# Output of a DFT surrogate for real and hypothetical materials

ML-DFT-r2SCAN predicts that the Au(Al) alloy at 400 K has a GB segregation free energy of -0.28 eV.

ML-DFT-r2SCAN predicts that Mg in Cu at 600 K has a GB segregation free energy of -0.46 eV.

ML-DFT-r2SCAN predicts that the Ir(Li) alloy at 750 K has a GB segregation free energy of -0.35 eV.

ML-DFT-r2SCAN gives the Ru(Ta) alloy at 400 K a GB segregation free energy of -0.26 eV.

ML-DFT-r2SCAN gives K in Ag at 800 K a GB segregation free energy of -0.79 eV.

ML-DFT-r2SCAN gives C in Al at 500 K a GB segregation free energy of -0.49 eV.

ML-DFT-r2SCAN gives the Cu(Sb) alloy at 750 K a GB segregation free energy of -0.71 eV.

ML-DFT-r2SCAN gives P in hcp Co at 900 K a GB segregation free energy of -0.75 eV.

ML-DFT-r2SCAN predicts that the Pd(Ir) alloy at 900 K has a GB segregation free energy of -0.13 eV.

ML-DFT-r2SCAN predicts that the Ag(Tl) alloy at 500 K has a GB segregation free energy of -0.26 eV.

ML-DFT-r2SCAN gives the Ta(Hf) alloy at 900 K a GB segregation free energy of -0.43 eV.

ML-DFT-r2SCAN predicts that the Ni(Cd) alloy at 550 K has a GB segregation free energy of -0.73 eV.

ML-DFT-r2SCAN predicts that the Ti(Mn) alloy at 500 K has a GB segregation free energy of -0.17 eV.

ML-DFT-r2SCAN predicts that the Rh(Tl) alloy at 600 K has a GB segregation free energy of -0.81 eV.

ML-DFT-r2SCAN predicts that the Ta(Ru) alloy at 550 K has a GB segregation free energy of -0.44 eV.

ML-DFT-r2SCAN gives the Cu(Tl) alloy at 750 K a GB segregation free energy of -0.73 eV.

ML-DFT-r2SCAN predicts that the W(Li) alloy at 600 K has a GB segregation free energy of -0.83 eV.

ML-DFT-r2SCAN predicts that the Ti(Sn) alloy at 800 K has a GB segregation free energy of -0.23 eV.

ML-DFT-r2SCAN gives Pd in Al at 450 K a GB segregation free energy of -0.39 eV.

ML-DFT-r2SCAN gives the Pt(O) alloy at 750 K a GB segregation free energy of -0.48 eV.

ML-DFT-r2SCAN gives Bi in Co at 900 K a GB segregation free energy of -1.05 eV.

ML-DFT-r2SCAN predicts that the Ni(F) alloy at 400 K has a GB segregation free energy of -1.49 eV.

ML-DFT-r2SCAN predicts that the Ti(N) alloy at 600 K has a GB segregation free energy of -0.06 eV.

ML-DFT-r2SCAN predicts that the Al(Ru) alloy at 450 K has a GB segregation free energy of -0.48 eV.